compound, space group, functional, hole polaron stabilization energy [meV]
ZnIn₂Te₂Se₂, "P1, No. 1", ML-r2SCAN+rVV10 and r2SCAN, 13.9